Estimated by a model fitted to DFT

ML-predicted HSE06 gives a complex of Te occupying one O site and La substituting for Sn at nearest-neighbour separation in rutile SnO2 [P42/mnm] an energy released by the reaction La_Sn(-1) + Te_O(+4) → La_Sn–Te_O(+3) of 2.74 eV. estimated HSE06 predicts that a complex of Zr occupying one Si site and Hf at a site normally held by Si at nearest-neighbour separation in beta-Si3N4 [P63/m] has a binding energy of the complex formed via Hf_Si(0) + Zr_Si(0) + h⁺ → Hf_Si–Zr_Si(+1) of 0.06 eV. ML-HSE06 predicts that Co at an interstitial site with the F interstitial as its nearest neighbour in silicon has a binding energy (positive if they attract) (Co_i(+1) + F_i(+1) → Co_i–F_i(+2)) of -0.14 eV. ML-HSE06 gives Fe on Zr's site next to Si on Zr's site in monoclinic ZrO2 a binding energy of the complex formed via Fe_Zr(0) + Si_Zr(0) → Fe_Zr–Si_Zr(0) of 0.33 eV. surrogate HSE06 predicts that the Na_Hf-Na_Hf pair in monoclinic HfO2 has a binding energy (attraction positive) for Na_Hf(0) + Na_Hf(0) → Na_Hf–Na_Hf(0) of 1.2 eV. estimated r2SCAN predicts that interstitially diffusing I with charge -1 in BAs (zinc-blende) has a hopping barrier for long-range diffusion of 1.64 eV. ML-predicted HSE06 predicts that substitutional Hf on the Si site directly beside Re occupying one Si site in α-quartz SiO2 (remark: shallow levels aren't counted) has a transition level below conduction band (+1/0) of 3.57 eV. surrogate HSE06 gives C at a site normally held by Al and Re at a site normally held by Al side by side in alpha-Al2O3 [R-3c] (remark: shallow levels aren't counted) a charge transition level (+3/+2) below the conduction band minimum of 5.27 eV.